Machine-learning estimates, not calculations

cubic HfN(100)/hexagonal TaSi2(10-10) interface by ML-r2SCAN+rVV10 → work of separation W_sep 2.8 J/m²
C15 PrMg2(100)/NaCl-type LiH(100) interface by ML-r2SCAN+rVV10 (remark: this method failed a lab check: work of separation) → work of separation W_sep 0.71 J/m²
Pm-3m ZrIr3(100) on Fm-3m CoSi2(110) by ML-r2SCAN+rVV10 → work of separation W_sep 5.01 J/m²
cubic PbSe(100)/cubic ZrO2(111) interface by ML-r2SCAN+rVV10 → work of separation W_sep 0.49 J/m²